ML estimates (not simulated directly)

Calculations on SF4 (1 0 0) (C2/c) with ML-r²SCAN+rVV10 yield an ionization energy of 8.39 eV.